# Machine-learning estimates

Formula  Space group  Method  Cohesive energy [eV/atom]
intermetallic Na4Mg3Be8  R-3m, rhombohedral  ML-r²SCAN+rVV10  2.5
SrPdCuSi2 (strontium palladium copper silicide)  I-4m2, tetragonal  ML-r2SCAN  4.4
MgGe7 (magnesium germanide)  Im-3m, cubic  ML-r2SCAN  3.5
Hf3AlCuRhO9  Pc, monoclinic  ML-r2SCAN  6.7
Sc4NSe2S  P2/m, monoclinic  ML-r²SCAN+rVV10  5.7
Nb2FeTe3 (niobium iron telluride)  Pmm2, orthorhombic  ML-r2SCAN  4.5
Tm4Lu4Hf2Ti2O19  P-1, triclinic  ML-r2SCAN  7.3
Mn4Ge3  R-3  ML-r2SCAN  3.6
Sr4ScZn4Cu2Sb6  R3m, rhombohedral  ML-r2SCAN  3.1
intermetallic InNbSn6  Pmmm, orthorhombic  ML-r2SCAN  3.5
Ga3N7 (gallium nitride)  I4/mmm, tetragonal  ML-r2SCAN  4.0
ZrTaV4Ge6Sb5Te  P4mm, tetragonal  ML-r2SCAN  4.2
CoY2VN4 (cobalt yttrium vanadium nitride)  P-1, triclinic  ML-r2SCAN  5.9
intermetallic Hf5Rh4Ag  P4/mmm, tetragonal  ML-r2SCAN  6.3
K3TlF6 (potassium thallium fluoride)  Pna21, orthorhombic  ML-r2SCAN  3.6
Hf5TiOSb4  Cm, monoclinic  ML-r2SCAN  5.4
intermetallic SrTiNbCo9  P4/mmm, tetragonal  ML-r2SCAN  4.6
W4GeB2Sb2  P-6m2, hexagonal  ML-r2SCAN  5.9
NaPd5Si2 (sodium palladium silicide)  Immm, orthorhombic  ML-r2SCAN  4.4
intermetallic Ni5MgCo2  Immm, orthorhombic  ML-r2SCAN  4.3
ZnCo3Sn2Sb8 (zinc cobalt tin antimonide)  C2, monoclinic  ML-r²SCAN+rVV10  3.3
Cu2TaMnTe5 (copper tantalum manganese telluride)  C2/m, monoclinic  ML-r²SCAN+rVV10  3.9
Li2Sn2Se3 (lithium tin selenide)  C2/m, monoclinic  ML-r2SCAN  3.3
Y3CrAl3Ge2 (yttrium chromium aluminum germanide)  P-62m, hexagonal  ML-r2SCAN  4.5